Estimates, from a fitted model

For each compound: ML-estimated lattice constant a [nm]; ML-estimated incompressibility [GPa]; ML-estimated mean atomic volume [Å³ per atom]; ML-estimated thermal expansion coefficient [10⁻⁶/K]; ML-estimated thermal conductivity λ [W/(m K)]
LaH7Pd2 [P41212] is 0.525, 61, 9.75, 18, 10.2
Ho3GaNiS7 [P63] is 0.95, 75, 19.92, 11, 1.33
Pr9Co16Br3 [P63/m] is 0.78, 76, 18.53, 14, 3.90
cubic Ca₂DyIrO₆ [Fm3̄m] is 0.84, 160, 12.72, 9, 2.80
hexagonal RbSbBr₃ [P6₃/mmc] is 0.85, 14, 37.1, 33, 0.361
cubic Au₂Pd₃ [Fm3̄m] is 0.413, 180, 15.57, 13, 80
tetragonal La₀.₉Bi₀.₁Co₁.₉As₂ [I4/mmm] is 0.405, 90, 17.50, 16, 10.8
tetragonal Cu₂Zn₀.₄Co₀.₆SnS₄ [I4̄] is 0.568, 72, 19.73, 10, 2.39
Sr3NiBrO6F [P63/mmc] is 0.70, 77, 15.11, 20, 1.41
hexagonal SmCr₀.₆₇₉₅Mn₀.₂₂₆₅Ge₃ [P6₃/mmc] is 0.69, 90, 18.31, 15, 3.18
cubic NaSrZn₂F₇ [Fd3̄m] is 0.82, 65, 13.14, 16, 1.38
hexagonal Gd₅Ni₃ [P6₃/mcm] is 0.84, 53, 23.6, 15, 6.0
LuZn5 [P6/mmm] is 0.523, 90, 16.90, 16, 38.5
tetragonal YbSn₅Rh [P4/mmm] is 0.549, 75, 23.6, 15, 16.5
cubic Co₀.₂₄Fe₀.₇₆Ge [P2₁3] is 0.533, 150, 12.89, 15, 2.14
cubic Mg₃Cr₁.₈₅Ga₀.₁₅Si₃O₁₂ [Ia3̄d] is 1.19, 170, 9.78, 6.9, 4.33